Surrogate-model predictions

According to estimated hybrid DFT (HSE06), a complex of the F interstitial and a Nb substitutional on Hf (F_{i}–Nb_{Hf}) in monoclinic HfO2 (P21/c, No. 14) has a binding energy (Nb_{Hf}^{0} + F_{i}^{-} -> (Nb_{Hf}–F_{i})^{-}, positive means attraction) of 0.14 eV.

At the ML-predicted hybrid DFT (HSE06) level, a complex of the Co interstitial and a Si substitutional on O (Co_{i}–Si_{O}) in alpha-Al2O3 (R-3c, No. 167) shows a binding energy (Si_{O}^{2-} + Co_{i}^{0} -> (Si_{O}–Co_{i})^{2-}, positive means attraction) of 1.35 eV.

At the surrogate hybrid DFT (HSE06) level, a complex of an O vacancy defect and a Sc substitutional on Si (VO–ScSi) in Si2N2O (Cmc21, No. 36) shows a binding energy (neutral pair from neutral constituents, positive means attraction) of 2.27 eV.